Surrogate-model predictions

| Compound | Theory | Remark | Work of separation [J/m²] |
|---|---|---|---|
| P63/mmc Tm(10-10) on I-42m Cu2ZnGeSe4(001) | ML-predicted r²SCAN+rVV10 | this method failed a lab check: work of separation | 2.89 |
| palmierite-type Ba3P2O8(0001) with a B2 TiTc(111) overlayer | ML-predicted r²SCAN+rVV10 | this method failed a lab check: work of separation | 0.89 |
| F-43m CuBr(100) on I4/mmm Ba2SnO4(001) | ML-predicted r²SCAN+rVV10 | - | 0.71 |
| L12 ScRh3(111) with a cubic HoTl(111) overlayer | ML-predicted r²SCAN+rVV10 | - | 3.39 |
| α-Ga(111) with a trigonal Ta2C(0001) overlayer | ML-predicted r²SCAN+rVV10 | - | 3.72 |
| cubic BeS(111)B with a hexagonal MoSe2(0001) overlayer | ML-predicted r²SCAN+rVV10 | - | 0.46 |
| rhombohedral ZnGeO3(0001) with a tetragonal Ti5Se4(110) overlayer | ML-predicted r²SCAN+rVV10 | this method failed a lab check: work of separation | 0.79 |
| tetragonal Sn(101) with an orthorhombic PdSi(011) overlayer | ML-predicted r²SCAN+rVV10 | - | 1.59 |
| I4/mmm MoSi2(110) on I-4 Ni3P(110) | ML-predicted r²SCAN+rVV10 | - | 3.14 |
| Ti(0001) on WO3(−101) | ML-predicted r²SCAN+rVV10 | this method failed a lab check: a work of adhesion's change between two substrates | 2.57 |
| P63/mmc Ho(0001) on Fd-3m HfMo2(111) | ML-predicted r²SCAN+rVV10 | - | 3.81 |
| cubic Co2MnSi(111) with a cubic Fe(110) overlayer | ML-predicted r²SCAN+rVV10 | - | 4.74 |
| rhombohedral KLaO2(0001) with a marcasite-type CuSe2(010) overlayer | ML-predicted r²SCAN+rVV10 | this method failed a lab check: work of separation | 0.3 |
| Pm-3n Mo3Ga(110) on P4mm BaTiO3(110) | ML-predicted r²SCAN+rVV10 | this method failed a lab check: work of separation | 2.11 |
| P63mc Ru7B3(10-10) on P-6m2 TaN(10-11) | ML-predicted r²SCAN+rVV10 | - | 5.01 |
| cubic Ta3Al2C(100) with a WC-type MoP(10-10) overlayer | ML-predicted r²SCAN+rVV10 | - | 3.52 |